junction between NaSbO$_3$ and YLuO$_3$ grown on SrHfO$_3$(001) by an ML model of a dielectric-dependent hybrid with spin–orbit coupling (remark: this method failed a lab check) → VBO (NaSbO$_3$ relative to YLuO$_3$) -0.81 eV